Estimates, from a fitted model

ML-estimated static dielectric constant:
tetragonal manganese(IV) chloride (MnCl<sub>4</sub>) (I4<sub>1</sub>/a) 4.74
SrSiSnO5 14.5
GdH<sub>9</sub>N<sub>2</sub>O<sub>8</sub>Sn<sub>5</sub> 10.8
Tc<sub>2</sub>PbS<sub>6</sub> 26.3
Zn<sub>0.88</sub>Mn<sub>0.12</sub>O 8.9
Rb<sub>4</sub>CuGe<sub>2</sub>O<sub>7</sub> 6.8
Ba3NdNb3O12 42.9
BaTm2Zn0.95Mg0.05O5 17.1
ordered Ba<sub>3.5</sub>Ca<sub>0.5</sub>Te<sub>2</sub>MoO<sub>13</sub> 14.7
PbSn<sub>0.86</sub>Ti<sub>0.14</sub>O<sub>3</sub> 96
FeGeP2 22.8
selenium hydride (H<sub>2</sub>Se) 4.65
SmTiPO6 18.5
Sr<sub>3</sub>TaGa<sub>3</sub>(GeO<sub>7</sub>)<sub>2</sub> 14.7
SrCuC2O6 (R-3) 7.0
Sr<sub>2</sub>Cr<sub>1.1</sub>Re<sub>0.9</sub>O<sub>6</sub> 21.1
Cs3HoV2O8 11.5
TbSmO<sub>3</sub> 21.7
Li2MnS3 13.2
Tb<sub>2</sub>Mn<sub>4</sub>CoO<sub>9</sub> 17.0
Y<sub>0.6</sub>La<sub>0.4</sub>YbO<sub>3</sub> 21.7
Li<sub>2</sub>CdAs<sub>4</sub>O<sub>12</sub> 8.3
CeSiO3.6S0.4 10.7
Zr<sub>2</sub>ON<sub>2</sub> 24.4
Ca<sub>4</sub>Ta<sub>2</sub>O<sub>9</sub> 15.0
Er2SiSeO4 13.5
ReBaBrO<sub>4</sub> 7.8
NaI<sub>0.9</sub>H<sub>0.1</sub> 7.7
ScTiN<sub>3</sub> 41.8
Sr<sub>2</sub>Ba<sub>3</sub>Br<sub>2</sub>O<sub>4</sub> 13.7
Nd<sub>4</sub>EuSO<sub>9</sub> 15.0
Co<sub>3</sub>FeNb<sub>2</sub>O<sub>9</sub> 19.2